A fitted model's guesses for materials that may not exist (not calculations)

tetragonal Y2Ga [No. 140] by ML-PBEsol → predicted energy band gap 0.00 eV